# Predictions of a model fitted to DFT

Within ML-DFT-r2SCAN, monoclinic NaTiGe₂C₄ (Pm) is found to have a plasma frequency of 3.47 eV.